These calculated values have been blurred a little, so none is exact.

Density functional theory with approximate r2SCAN meta-GGA puts the mean segregation energy ΔE_seg per point defect for the Cu Σ5(210) grain boundary co-doped with one C atom in void 2 and one S atom in place of Cu at the roomy site at about -0.36 eV.
The approximate PBE0 result for the pair binding energy ((C_Al–Ca_Al) (q = -4) from C_Al (q = -3) + Ca_Al (q = -1), energy released on pairing) of the C_Al-Ca_Al complex in alpha-aluminium oxide (remark: C_Al–Ca_Al(-4) has rearranged away from the named sites; the host may rearrange around C_Al–Ca_Al(-4); C_Al–Ca_Al(-4) may not be converged; the host may rearrange around C_Al(-3)) is about -1.0 eV.
For Sc solute in Ru at 600 K, the approximate r2SCAN meta-GGA most negative segregation energy is about -0.77 eV.
For reference, the approximate r2SCAN+rVV10 with HSE06 band edges Ec(PtSTe) - Ec(PtSe2) for the PtSTe/PtSe2 vdW heterojunction is about 0.05 eV.
The approximate r2SCAN meta-GGA functional places the energy barrier for three-dimensional migration for helium interstitial migration in corundum aluminium oxide (net charge 0) at about 2.64 eV.
The ΔE_seg (In0.5Ga0.5P bulk → interface) obtained with approximate HSE06 hybrid DFT for substitutional As on the P site at the In0.5Al0.5P/In0.5Ga0.5P(001) interface (2D concentration of 1.55×10¹⁴ atoms per cm²) is about 0.00 eV.
Using approximate HSE06 hybrid DFT, we find that the metastable (+2/+1) CTL below the CBM for the C_P-V_In complex in zinc-blende indium monophosphide (remark: C_P–v_In(+1) can rearrange into a lower defect; C_P–v_In can rearrange into a lower defect) is about 1.33 eV.
The segregation energy relative to the bulk obtained with approximate r2SCAN (VASP, relaxed, spin orbit: False) for a-Ti0.50Si0.50/Si contact sample 25 with interstitial Sn in the film (site 2, neighbors: 2 Ti, 7 Si) is 0.53 eV.
In approximate HSE06 hybrid DFT, the pair binding energy (neutral pair from neutral constituents, energy released on pairing) associated with the B_N-B_N complex in h-boron nitride (P63/mmc) is 3.1 eV.
The approximate r2SCAN+rVV10 with HSE06 band edges functional places the n-type barrier height for a RuAl(110) coating on AlF3(11−20) at 1.7 eV.
Applied to Ar migration by the interstitial mechanism in Ge (Fd-3m, diamond-cubic, charge 0), approximate r2SCAN meta-GGA gives the energy barrier for three-dimensional migration as 0.9 eV.
Estimated ΔG_seg (bulk → GB) for N in Rh at 650 K (approximate r2SCAN meta-GGA): about -1.0 eV.
Turning to the CuZn/Ge(111) interface (remark: this method failed its lab check), the approximate r2SCAN with HSE06 band edges p-type barrier height amounts to 0.7 eV.
For GaAs/In0.5625Al0.4375P on GaAs(110), the Ev(GaAs) - Ev(In0.5625Al0.4375P) expected from approximate HSE06 with spin–orbit coupling is 0.70 eV.
The entry for Zn on Ga's site next to interstitial H in zinc-blende GaP (F-43m) records the approximate HSE06 hybrid DFT pair binding energy (p-type limit, EF = Ev, energy released on pairing) as about 0.63 eV.
In the case of the IrGe/SiGe(110) interface, the n-type barrier height from approximate r2SCAN with HSE06 band edges is about 0.83 eV.
When iron interstitial migration in orthorhombic disilicon dinitride oxide (net charge 0, unpaired electrons: 2) is treated with approximate r2SCAN meta-GGA, the upper-bound estimate of the (1 0 0) in-plane migration energy barrier is 2.26 eV.
Evaluating the migration energy barrier along the [0 1 0] direction for boron interstitial migration in ordered crystalline indium gallium zinc oxide (triply positive) with approximate HSE06 hybrid DFT gives about 1.0 eV.
